Estimated by a model fitted to DFT

rutile titanium dioxide, diffusion of the Sb_Ti-V_Ti complex, 3- charge state by surrogate DFT-r2SCAN → migration barrier 2.26 eV
2H-WS2 (P63/mmc), Si on W's site next to Ti on W's site by ML-predicted DFT-HSE06 (remark: shallow levels aren't counted) → (−/0) CTL above the VBM 0.06 eV
monoclinic hafnium oxide (P21/c, no. 14), La_Hf–Hf_O complex by ML-estimated DFT-HSE06 (remark: shallow levels aren't counted) → (2−/−) CTL above the VBM 5.09 eV
h-boron nitride (P63/mmc, no. 194), Re_B–C_N complex by surrogate DFT-HSE06 → binding energy E_b (positive if bound) for neutral defects 3.07 eV
β-silicon nitride, Li_Si–Ca_Si complex by ML-estimated DFT-HSE06 → binding energy E_b (positive if bound) for Ca_Si[2−] + Li_Si[2−] ⇌ (Ca_Si–Li_Si)[4−] -1.13 eV
sapphire (alumina), Cr_i–In_Al complex by ML-DFT-HSE06 (remark: shallow levels aren't counted) → (2+/3+) CTL above the VBM 1.64 eV
zircon-type hafnium silicate, Nb_Hf–Mg_Hf complex by surrogate DFT-HSE06 (remark: shallow levels aren't counted) → (0/+) CTL above the VBM 0.68 eV
diamond cubic silicon, W_Si–As_Si complex by ML-predicted DFT-HSE06 → binding energy E_b (positive if bound) for As_Si[+] + W_Si[0] ⇌ (As_Si–W_Si)[+] 0.49 eV
monoclinic zirconia, Cr_i–Ge_Zr complex by ML-estimated DFT-HSE06 → binding energy E_b (positive if bound) for Ge_Zr[0] + Cr_i[0] ⇌ (Ge_Zr–Cr_i)[0] 1.3 eV
diamond-cubic germanium, Te hopping between interstitial positions, neutral charge state by ML-estimated DFT-HSE06 → migration barrier 1.36 eV
hexagonal gallium nitride, Y_Ga–Y_Ga complex by ML-estimated DFT-HSE06 → binding energy E_b (positive if bound) for Y_Ga[0] + Y_Ga[0] ⇌ (Y_Ga–Y_Ga)[0] -0.11 eV
zinc-blende SiGe, C_Si–Be_Si complex, ordered alloy structure by ML-DFT-HSE06 → binding energy E_b (positive if bound) for Fermi energy at mid-gap -0.03 eV
YOF (R-3m), Ar migration by the interstitial mechanism, rhombohedral, charge 0 by ML-predicted DFT-HSE06 → migration barrier 1.36 eV
rock-salt magnesium oxide, N_i–Cu_i complex by surrogate DFT-HSE06 → binding energy E_b (positive if bound) for Fermi energy at the conduction band edge 0.41 eV
GeO2 (P42/mnm), In migration by the vacancy mechanism, rutile, on Ge's site, paired with a vacancy of Ge, charge -5 by surrogate DFT-HSE06 → migration barrier 2.55 eV
zinc-blende cadmium telluride, N hopping between interstitial positions, 1- charge state by ML-estimated DFT-r2SCAN → migration barrier 0.93 eV
cubic diamond (carbon), N_i–Nb_C complex by surrogate DFT-HSE06 (remark: shallow levels aren't counted) → (+/2+) CTL above the VBM 0.33 eV
CuAu-I ordered InGaAs2, Ta_In–Mg_Ga complex, ordered alloy structure by ML-estimated DFT-HSE06 → binding energy E_b (positive if bound) for Fermi energy at the conduction band edge 0.29 eV
beta-Ga2O3 (C2/m), Sn on Ga's site next to Y on Ga's site by estimated DFT-HSE06 → binding energy E_b (positive if bound) for neutral defects -0.03 eV
4H-SiC (P63mc), As on Si's site next to Ge on C's site by ML-estimated DFT-HSE06 → binding energy E_b (positive if bound) for As_Si[+] + Ge_C[0] ⇌ (As_Si–Ge_C)[+] 0.26 eV
rock-salt zirconium nitride, vacancy-mediated vanadium diffusion on the N sublattice by ML-predicted DFT-r2SCAN → migration barrier 3.71 eV
zinc-blende indium phosphide (F-43m, no. 216), Nb_In–Ga_P complex by ML-estimated DFT-HSE06 → binding energy E_b (positive if bound) for Fermi energy at the valence band edge -0.03 eV
Si2N2O (Cmc21), C migration by the vacancy mechanism, orthorhombic, on N's site, paired with a vacancy of N, charge 0 by estimated DFT-r2SCAN → migration barrier 4.58 eV
cubic scandium oxide (Ia-3, no. 206), Na_i–W_Sc complex by estimated DFT-HSE06 (remark: shallow levels aren't counted) → (2−/−) CTL above the VBM 5.33 eV
α-quartz SiO2 (P3221), C on O's site next to Li on Si's site by surrogate DFT-HSE06 (remark: shallow levels aren't counted) → (3−/−) CTL above the VBM 6.3 eV
zinc-blende gallium phosphide (F-43m, no. 216), V_P–C_P complex by ML-estimated DFT-HSE06 (remark: shallow levels aren't counted) → (0/2+) CTL above the VBM 0.45 eV
GaSb (F-43m), Ni migration by the interstitial mechanism, zinc-blende, charge +1 by surrogate DFT-HSE06 → migration barrier 0.35 eV
wurtzite aluminum nitride, As hopping between interstitial positions, 1+ charge state by ML-DFT-r2SCAN → migration barrier 1.21 eV
zirconium silicate (ZrSiO4) (I41/amd, no. 141), Ni_i–P_Si complex by estimated DFT-HSE06 → binding energy E_b (positive if bound) for P_Si[+] + Ni_i[3+] ⇌ (P_Si–Ni_i)[4+] -1.24 eV
zinc-blende GaAs (F-43m), Cu on Ga's site next to P on As's site by estimated DFT-HSE06 → binding energy E_b (positive if bound) for Cu_Ga[2−] + P_As[0] ⇌ (Cu_Ga–P_As)[2−] 0.06 eV
wurtzite zinc oxide, V_Zn–As_Zn complex by ML-DFT-HSE06 → binding energy E_b (positive if bound) for neutral defects 4.37 eV
HfZrO4 (Pc), B on Zr's site next to Fe on Zr's site, an ordered alloy by ML-DFT-HSE06 → binding energy E_b (positive if bound) for B_Zr[0] + Fe_Zr[+] ⇌ (B_Zr–Fe_Zr)[+] 0.6 eV